1. orthorhombic MgIn2O4 [Pbcn]: ML-r2SCAN0 low-frequency dielectric constant 12
2. monolayer ZrSe3 on a RhTe2 electrode: ML-r2SCAN+rVV10 unrelaxed work of separation W_sep 0.3 J/m²
3. (210) orthorhombic Ag2ZnSiSe4 surface [Pmn21]: ML-r2SCAN surface energy per unit area 0.2 J/m²
4. rhombohedral Ca2C [R-3m]: ML-r2SCAN+rVV10 formation energy from the elements 0.0 eV per atom
5. trigonal AgGeIO6 [P312]: ML-r2SCAN+rVV10 modulus of rigidity 31 GPa
6. amorphous silicon lanthanum titanium aluminum oxide (La/(Si+La+Ti+Al) = 0.18, Ti/(Si+La+Ti+Al) = 0.1, Al/(Si+La+Ti+Al) = 0.08): ML-r2SCAN+rVV10 (remark: a learned potential made the glass) density (d) 3.3 g cm⁻³
7. monoclinic Li2BeB2O5 [C2/c]: ML-PBEsol incompressibility 82 GPa
8. a-Se-S-Ge (30 at.% S and 11 at.% Ge, balance Se): ML-r2SCAN+rVV10 (remark: a learned potential made the glass) elastic modulus 11 GPa
9. Co-Pd-Ta metallic glass (24 at.% Pd and 23 at.% Ta, balance Co): ML-r2SCAN (remark: a learned potential made the glass) density (d) 12.1 g cm⁻³
10. orthorhombic Fr4IF3 [Cmm2]: ML-r2SCAN+rVV10 conduction-band effective mass 0.4 m_0
11. triclinic Hf3Mn2Nb3GeRh3 [P1]: ML-r2SCAN estimated band gap E_g 0.0 eV
12. Pd6Ga2Si [P-31m]: ML-r2SCAN estimated band gap E_g 0.0 eV
13. orthorhombic ScAsO3 [Pcca]: ML-r2SCAN conduction-band effective mass 0.9 m_0
14. Ti5Ge3 in contact with Si (100): ML-r2SCAN interfacial energy per unit area (γ_int) 0.7 J/m²
15. YRh2 (110)/cubic CdSe (110) Schottky contact: ML-r2SCAN+rVV10 with HSE06 band edges (remark: this method failed a lab check) E_c − E_F at the interface -0.2 eV
16. a-Ge-Al-Te (28 at.% Al and 20 at.% Te, balance Ge): ML-r2SCAN with HSE06's shift (remark: a learned potential made the glass; this method failed a lab check) estimated band gap energy by the Tauc method 0.9 eV